Machine-learning estimates, not calculations

Formula; Space group; Case; Theory; Remark; Result
wurtzite AlN; P63mc; O on N's site next to interstitial O; ML-HSE06; shallow levels aren't counted; transition level above valence band (+1/-1) 2.04 eV
low quartz (SiO2); -; interstitial Li atom paired with an O interstitial; ML-predicted HSE06; shallow levels aren't counted; transition level above valence band (0/-1) 3.18 eV
bixbyite In2O3; Ia-3; S-on-O substitution paired with an interstitial Li atom; surrogate HSE06; shallow levels aren't counted; transition level above valence band (+5/+3) 0.53 eV
Hf1 O2; Pca2_1; Fe-on-Hf substitution paired with a Mg-on-Hf substitution; surrogate HSE06; shallow levels aren't counted; transition level above valence band (+1/0) 0.76 eV